Machine-learning estimates for real and hypothetical materials (not calculations)

[ML-r²SCAN+rVV10] CuZn(110)/LaOCl(001) (remark: this method failed a lab check): ideal work of separation = 0.30 J m-2
[ML-r²SCAN+rVV10] LaYMgO4 (space group P21/m), (001) surface: E_vac − E_VBM = 5.63 eV
[ML-r2SCAN] InRb2BSe4 (space group I-4, No. 82), paired B-on-In and In-on-B antisites, charge: 0: formation energy of a close antisite pair = 0.93 eV
[ML-r²SCAN with HSE06 band edges] Ge (space group Fd-3m, No. 227), substitutional B dopant (B_{Ge}) (remark: further charges may be stable): (0/-1) acceptor level above the valence band = 0.01 eV
[ML-DD-r²SCANH with spin-orbit coupling] SnPbS2 (space group Pmc21, No. 26): estimated electronic band gap = 1.16 eV
[an ML model of a dielectric-dependent hybrid with spin–orbit coupling] SrTi0.75Zr0.25O3/Ca0.5Sr0.5HfO3, coherently strained to (001)-oriented KTa0.25Sb0.75O3 (remark: this method failed a lab check): VBO (first layer − the second layer) = 0.53 eV
[ML-r2SCAN] LiLu4AlO8 (space group Cmmm), (021) surface: surface energy σ = 1.09 J m-2
[ML-r2SCAN] SnIr8 (space group I4/mmm, No. 139): formation energy per atom = 0.04 eV/atom
[ML-r2SCAN] Na2ZnBr4 (space group Pbam), (111) surface: E_vac − E_VBM = 6.70 eV
[ML-r2SCAN] cubic ZrMgF6: electronic contribution to the dielectric constant from r2SCAN = 1.95
[ML-r²SCAN with HSE06 band edges] AlSb(001)–RuGa interface (remark: this method failed a lab check): Φ_Bn = 1.08 eV
[ML-r²SCAN+rVV10] Al3PrBr12 (space group P21/c, No. 14): CBM effective mass = 13.0 m_0